Machine-learning estimates, not calculations

{"compound": "Na(110)/YTaO4(−111) (M′-fergusonite structure)", "method": "surrogate r2SCAN+rVV10", "remark": "this method failed a lab check: a work of adhesion's change between two substrates", "work of separation W_sep [J/m^2]": 0.57}
{"compound": "γ′-Cu3Al(100) on cubic La(100)", "method": "surrogate r2SCAN+rVV10", "work of separation W_sep [J/m^2]": 2.47}
{"compound": "monoclinic MoO2(10-1) on rhombohedral RbLaS2(0001)", "method": "surrogate r2SCAN+rVV10", "remark": "this method failed a lab check: work of separation", "work of separation W_sep [J/m^2]": 0.34}
{"compound": "I4/mmm NbPd3(101) on P63/mmc BaAgP(0001)", "method": "surrogate r2SCAN+rVV10", "remark": "this method failed a lab check: work of separation", "work of separation W_sep [J/m^2]": 1.22}
{"compound": "tetragonal BaWO4(001) on rhombohedral NaHoS2(10-14)", "method": "surrogate r2SCAN+rVV10", "work of separation W_sep [J/m^2]": 0.77}
{"compound": "Fm-3m ThN(100) on R-3m MoB2(01-12)", "method": "surrogate r2SCAN+rVV10", "work of separation W_sep [J/m^2]": 2.92}
{"compound": "C2/m Ni3Sn4(20-1) on P4/mmm MnPd(110)", "method": "surrogate r2SCAN+rVV10", "work of separation W_sep [J/m^2]": 2.76}
{"compound": "Pm-3m HfRu(110) on Pbcn W2C(111)", "method": "surrogate r2SCAN+rVV10", "work of separation W_sep [J/m^2]": 4.39}
{"compound": "Rh(001)/GaN(10−10) (wurtzite structure)", "method": "surrogate r2SCAN+rVV10", "remark": "this method failed its lab check", "work of separation W_sep [J/m^2]": 2.92}
{"compound": "orthorhombic IrGe(001) on AlB2-type YbSi2(11-20)", "method": "surrogate r2SCAN+rVV10", "work of separation W_sep [J/m^2]": 2.31}
{"compound": "hexagonal PdTe(0001) on trigonal MgI2(0001)", "method": "surrogate r2SCAN+rVV10", "remark": "this method failed a lab check: work of separation", "work of separation W_sep [J/m^2]": 0.45}
{"compound": "F-43m TiPtGe(100) on F-43m ZnSe(110)", "method": "surrogate r2SCAN+rVV10", "work of separation W_sep [J/m^2]": 1.17}
{"compound": "cubic Ir3Ge7(110) on rutile IrO2(100)", "method": "surrogate r2SCAN+rVV10", "work of separation W_sep [J/m^2]": 2.42}
{"compound": "trigonal IrGe4(10-10) on bcc W(110)", "method": "surrogate r2SCAN+rVV10", "work of separation W_sep [J/m^2]": 3.67}
{"compound": "hexagonal K3Bi(0001) on cubic Rb2TeCl6(111)", "method": "surrogate r2SCAN+rVV10", "work of separation W_sep [J/m^2]": 0.34}
{"compound": "Sb(0001)/Y2Si2O7(111) (thortveitite structure)", "method": "surrogate r2SCAN+rVV10", "remark": "this method failed a lab check: a work of adhesion's change between two substrates", "work of separation W_sep [J/m^2]": 0.35}
{"compound": "hexagonal TaSi2(10-11) on α-Cr2O3(01-12)", "method": "surrogate r2SCAN+rVV10", "remark": "this method failed a lab check: work of separation", "work of separation W_sep [J/m^2]": 2.15}
{"compound": "MAX-phase Ti2GaN(0001) on orthorhombic PtSi(100)", "method": "surrogate r2SCAN+rVV10", "work of separation W_sep [J/m^2]": 4.45}
{"compound": "bcc Li(110) on tetragonal Ta5Si3(110)", "method": "surrogate r2SCAN+rVV10", "work of separation W_sep [J/m^2]": 2.31}
{"compound": "tetragonal Sn(101) on orthorhombic SrSn(001)", "method": "surrogate r2SCAN+rVV10", "work of separation W_sep [J/m^2]": 1.15}
{"compound": "L12 NbRh3(100) on C15 YPt2(111)", "method": "surrogate r2SCAN+rVV10", "work of separation W_sep [J/m^2]": 4.31}
{"compound": "P4/nmm TaMoN(001) on P-62m CaP(10-10)", "method": "surrogate r2SCAN+rVV10", "remark": "this method failed a lab check: work of separation", "work of separation W_sep [J/m^2]": 1.44}
{"compound": "orthorhombic Pd2B(101) on tetragonal SrCu2O2(100)", "method": "surrogate r2SCAN+rVV10", "remark": "this method failed a lab check: work of separation", "work of separation W_sep [J/m^2]": 1.71}
{"compound": "hexagonal SrCuAs(0001) on orthorhombic K2S3(110)", "method": "surrogate r2SCAN+rVV10", "work of separation W_sep [J/m^2]": 1.01}